These calculated values have been blurred a little, so none is exact

When Si at a site normally held by Hf with an interstitial F atom as its nearest neighbour in monoclinic HfO2 (space group P21/c) is calculated with approximate HSE06 (remark: Si_Hf–F_i(+2) can rearrange into a lower defect; Si_Hf–F_i can rearrange into a lower defect; the host may rearrange around Si_Hf–F_i(+2); F_i(+1) can rearrange into a lower defect; F_i can rearrange into a lower defect), the binding energy evaluated at the host's own trapped hole's level is 0.73 eV.